Output of a DFT surrogate:

Calculations on Co6Ga2Sn4Zr (space group P6/mmm, No. 191) with ML-r2SCAN yield a bulk modulus of 136 GPa.

Calculations on amorphous 36.1Ta2O5-63.9SiO2 (mol%) with ML-HSE06 (remark: a learned potential made the glass) yield a predicted gap with tail states of 5.03 eV.

Calculations on a (11-1)-oriented surface of PbS2Sr (space group P2_1/c, No. 14) (from the bulk band edges) with ML-HSE06 yield an ionization potential of 4.66 eV.

With ML-r2SCAN, we obtain for a Ti/CdSe(000-1) Schottky contact an interface energy of -1.01 J/m².

With ML-r2SCAN+rVV10, we obtain for a (100)-oriented surface of Bi3OsTi (space group P2_1/m, No. 11) a surface energy of 0.27 J/m².

With an ML model of a dielectric-dependent hybrid with spin–orbit coupling, we obtain for the β-Ga1.5Al0.5O3/β-In0.5Al1.5O3 heterojunction on β-Al1.5In0.25Ga0.25O3(010) (remark: this method failed a lab check) an electron barrier from the first layer into the second of 0.27 eV.

With ML-HSE06 with spin–orbit coupling, we obtain for the AlP0.5625As0.4375/In0.0625Al0.3125Ga0.625P heterojunction on GaAs(001) (remark: this method failed a lab check) a hole barrier from the first layer into the second of -0.25 eV.

Calculations on the (001) surface of Cu9Ag (space group Pmmm) with an ML model of the study of adsorption in HSE06+D4 (starting from r2SCAN's structures) yield an adsorption energy of S by HSE06+D4 of -1.77 eV.

Calculations on Se vacancy in CuFe2InSe4 (space group I-42m) with ML-r2SCAN with HSE06 band edges (remark: further charges may be stable) yield a transition level above valence band (0/-1) of 1.42 eV.

Calculations on CaPb2S3 (space group Immm, No. 71) with ML-r2SCAN+rVV10 (remark: without LO-TO splitting) yield a highest zone-center phonon frequency of 236 cm⁻¹.

Calculations on Br5RbTl2Zn (space group I4/mcm, No. 140) with ML-HSE06 yield an electronic permittivity of 3.89.

Calculations on Be8InPd7Sb16 (space group I-4m2, No. 119) with ML-PBEsol yield a formation energy of -0.20 eV per atom.

With ML-r2SCAN, we obtain for Mn in dilute solid solution in Sc (space group P6_3/mmc, No. 194) a heat of solution from its element of 0.29 eV.

With ML-r2SCAN, we obtain for BaNb on amorphous SiO2 (remark: a learned potential made the glass; this method failed a lab check) an effective work function of 2.80 eV.

With ML-r2SCAN+rVV10 with HSE06 band edges, we obtain for Fm-3m KBr(110) on R-3m Cs2O(0001) a valence offset (film less substrate) of -4.49 eV.

Calculations on H11K9Mg (space group Cc, No. 9) with ML-r2SCAN+rVV10 (remark: without LO-TO splitting) yield a highest zone-center phonon frequency of 1197 cm⁻¹.